Formula  Symmetry  Functional  Transverse sound velocity [km/s]
CaSrZnIn  F-43m  ML-r²SCAN  2.15
C6H4BY3O2  P-1  ML-r2SCAN+rVV10  3.17
MnCo3Si4Sb3  P21/m  ML-r²SCAN  3.42
Hf2MgTi2NbCu2  R-3m  ML-r²SCAN  2.38
BFeTeO6  P-31c  ML-r2SCAN+U  4.46
WTa4  P21/c  ML-r²SCAN  2.06
Dy4CoCd  F-43m  ML-r²SCAN  1.74
TiWCr4  F-43m  ML-r²SCAN  2.92
Ti3FePd2  P4/mmm  ML-r²SCAN  2.52
Dy2CoGaO6  Cm  ML-r2SCAN+U  3.16
K3OsNb2O9  P-3m1  ML-r²SCAN  4.48
Rb3TaS4  I-43m  ML-r2SCAN+rVV10  1.48
Sc2Ir3AuGe4  P-4m2  ML-r²SCAN  1.58
Zr3TeAu2Al3  P-62m  ML-r²SCAN  2.52
PtGa2  Pa-3  ML-r²SCAN  1.54
MgCd2Cl6  P-31m  ML-r²SCAN  1.78
Ba3Pd4P4  Pmmm  ML-r²SCAN  2.44
Y4BiTe3  Cmmm  ML-r2SCAN+rVV10  2.17
dysprosium niobate  P2/c  ML-r²SCAN  3.16
BaTiMnNbO6  P21/c  ML-r2SCAN+U  3.26
K2Ag2HfTe4  C222  ML-r2SCAN+rVV10  1.45
Ta2HB2  Cmmm  ML-r²SCAN  3.58
Sr2Au3AgGa4  P-4m2  ML-r²SCAN  1.68
CaNi2  P63/mmc  ML-r²SCAN  2.76
BaGe2As2  Pnma  ML-r²SCAN  2.25
NaBiMgWO6  P21  ML-r²SCAN  2.81
Li2CaPN3  C2/c  ML-r²SCAN  5.05
Zr4AlN2  R-3m  ML-r²SCAN  3.71
ScRhSn  P63mc  ML-r²SCAN  2.36
CaPtTeO6  P42nm  ML-r²SCAN  3.17
PaOF3  P212121  ML-r²SCAN  2.08
NiRuZn6  P4/mmm  ML-r²SCAN  2.47